Estimates from a network trained on simulations

| Formula | Symmetry | System | Functional | Remark | Result |
|---|---|---|---|---|---|
| a-AlLuO3/InAs gate stack | - | - | ML-r2SCAN with hybrid band edges | a learned potential made the glass; this method failed a lab check | electron barrier 3.46 eV |
| crystalline Mo3Zn/a-ZrO2 | - | - | ML-r2SCAN | a learned potential made the glass | unrelaxed work of separation 2.39 J/m² |
| InSbTeS2 | I-4m2, tetragonal | temperature: 300 | ML-r2SCAN+rVV10 | - | mean lattice thermal conductivity with one isotope of each element at 300 K by the Boltzmann equation in r2SCAN 1.09 W/(m K) |
| LaCuAsO | P4/nmm | - | ML-r2SCAN | - | formation energy -1.94 eV/atom |
| Co2Ni2Ge | P4/mbm, tetragonal | (100) surface plane | ML-r2SCAN | - | work function 4.54 eV |
| YPd2Si2 | P4/nmm, tetragonal | - | ML-r2SCAN | - | resistivity at 300 K 24.3 μΩ cm |
| KHf4Ta2N9 | P-1 | (001) surface | ML-r2SCAN | - | surface energy 0.42 J/m2 |
| Cd3Al2RhO9 | P-3m1, trigonal | - | ML-HSE06 | - | estimated band gap 0.61 eV |
| BaBi2Se4 | Fddd | Se vacancy | ML-r2SCAN+rVV10 with HSE06 band edges | further charges may be stable | transition level above valence band (0/-1) 1.47 eV |
| Ru(0001) on TeO2(100) (paratellurite structure) | - | - | ML-r2SCAN+rVV10 with HSE06 band edges | - | electron barrier 2.05 eV |
| P63/mmc Zn(0001) on R-3m Al4C3(0001) | - | - | ML-r2SCAN+rVV10 | this method failed a lab check | work of separation 0.75 J/m² |
| KAlHfSe3 | Pnma, orthorhombic | (100) surface plane | ML-r2SCAN | - | ionization potential 2.85 eV |
| NaZnP | P63/mmc, hexagonal | - | ML-r2SCAN | - | electronic permittivity by r2SCAN 7.88 |
| Pt3Pd on amorphous HfSiO4 | - | - | ML-r2SCAN | a learned potential made the glass; this method failed a lab check | effective work function 5.38 eV |
| MgAgIn14 | P4/mmm, tetragonal | (101) surface plane | an ML model of the study of adsorption in HSE06+D4 (starting from r2SCAN's structures) | - | adsorption energy of N by HSE06+D4 0.92 eV |
| Sr8Cd12Se2S3O15 | P63/mmc, hexagonal | - | ML-r2SCAN+rVV10, quasi-harmonic to first order | - | mean linear thermal expansion at 300 K by r2SCAN 9.3 10⁻⁶/K |
| CoAl(110) in contact with TiO2(001) (anatase structure) | - | - | ML-r2SCAN+rVV10 | this method failed a lab check | work of separation 1.43 J/m² |
| La2WMoSb2O12 | Pma2 | - | ML-r2SCAN | - | mean lattice thermal conductivity with one isotope of each element at 300 K by the Boltzmann equation in r2SCAN 1.19 W/(m K) |
| ordered Zn0.4Cd0.6Te0.25S0.75 | I-42m, tetragonal | - | ML-HSE06 | - | estimated band gap 1.71 eV |
| La5Zr2Ta3Os10 | C2/m, monoclinic | (112) surface plane | ML-r2SCAN | - | work function 3.41 eV |
| LaHf2Sb3O | Cc, monoclinic | (11-2) surface plane | ML-r2SCAN+rVV10 | - | surface energy 0.95 J/m2 |
| Fm-3m MgO(100) on Pm-3m MgPd(110) | - | - | ML-r2SCAN+rVV10 | this method failed a lab check | work of separation 0.83 J/m² |
| TiAl2/diamond(111) interface | - | - | ML-r2SCAN with HSE06 band edges | this method failed a lab check | electron barrier 4.07 eV |
| La5Si2Te | I4/mcm, tetragonal | (100) surface plane | ML-PBEsol | - | surface energy 0.84 J/m2 |
| Ni2Rh2O5 | Pba2, orthorhombic | - | ML-r2SCAN+U+rVV10 | - | shear modulus 77 GPa |
| TaFeSn | F-43m, cubic | one tin and one tantalum atom with their lattice sites swapped, charge: 0 | ML-r2SCAN | - | energy to exchange two nearby atoms 1.85 eV |
| ScVO4·2H2O | C2/c, monoclinic | - | ML-G0W0 with spin-orbit coupling | - | estimated band gap 6.14 eV |
| TiSnO4 | Cm | Cr on Ti's site | ML-r2SCAN with HSE06 band edges | further charges may be stable | transition level above valence band (0/-1) 1.88 eV |
| Ba4IrInPt4 | C2/m, monoclinic | - | ML-HSE06 | - | estimated band gap 0.00 eV |
| solid solution of arsenic in gold at a temperature of 400 K | - | - | ML-r2SCAN | - | free energy of segregation to grain boundaries -0.42 eV |
| HgCdS2 | P-4m2 | S on Hg's site | ML-HSE06 | further charges may be stable | transition level above valence band (+1/0) 0.61 eV |
| Ag2PtF8 | P42/n, tetragonal | - | ML-r2SCAN | - | hole mass 6.4 m_e |